Machine-learning estimates, not calculations

When tetragonal Ta2Se(001) grown on hexagonal Cr2AlC(0001) is calculated with estimated r²SCAN+rVV10, the work of separation per unit area is 1.89 J m⁻².
We ran estimated r²SCAN+rVV10 on fcc Au(100) grown on β′-TaRu(111) and found that its work of separation per unit area is 3.54 J m⁻².
We ran estimated r²SCAN+rVV10 on I4/mcm Hf2Si(101) on P4/nmm TaMoN(001) and found that its work of separation per unit area is 2.15 J m⁻².
We ran estimated r²SCAN+rVV10 on Y(0001) on YVO4(110) (zircon structure) (remark: this method failed a lab check: a work of adhesion's change between two substrates) and found that its interface separation energy is 2.17 J m⁻².
We ran estimated r²SCAN+rVV10 on hexagonal Ti5Si3(10-10) grown on CaCu5-type YCo5(10-10) and found that its work of separation per unit area is 4.91 J m⁻².
When Fm-3m Ni(100) on P63/mmc Co(0001) is calculated with estimated r²SCAN+rVV10, the work of separation per unit area is 4.33 J m⁻².
We ran estimated r²SCAN+rVV10 on rhombohedral PdCoO2(01-12) grown on bcc Na(110) and found that its work of separation per unit area is 1.59 J m⁻².
We ran estimated r²SCAN+rVV10 on fcc Pt(110) grown on fcc Au(110) and found that its work of separation per unit area is 3.86 J m⁻².
When hexagonal CuScO2(11-20) grown on orthorhombic FeP2(101) is calculated with estimated r²SCAN+rVV10, the work of separation per unit area is 1.29 J m⁻².
When Im-3m Li(111) on Im-3m Ta(110) is calculated with estimated r²SCAN+rVV10, the work of separation per unit area is 2.05 J m⁻².
We ran estimated r²SCAN+rVV10 on P-62m Pd2Ge(10-10) on P61 In2Se3(10-10) (remark: this method failed a lab check: work of separation) and found that its work of separation per unit area is 1.37 J m⁻².
We ran estimated r²SCAN+rVV10 on cubic Fe(111) grown on rhombohedral RbLuSe2(0001) (remark: this method failed a lab check: work of separation) and found that its work of separation per unit area is 0.07 J m⁻².